Surrogate-model predictions

Within estimated r²SCAN+rVV10, Mo2GaC(10-12) [P6_3/mmc] on Ba2SnO4(001) [I4/mmm] (remark: this method failed a lab check: work of separation) is found to have a work of separation of 1.2 J/m². Within estimated r²SCAN+rVV10, NdTe(100) [Fm-3m] on Mo5Si3(100) [I4/mcm] is found to have a work of separation of 2.1 J/m². P63/mmc Hf3Al3C5(0001) on P-62m Pd2Si(0001) was studied in estimated r²SCAN+rVV10, where its work of separation equals 3.4 J/m². Within estimated r²SCAN+rVV10, a film of Ir(001) on W2C(101) (remark: this method has passed no lab check, and failed one on pairs that react) is found to have a work of separation of 5.4 J/m².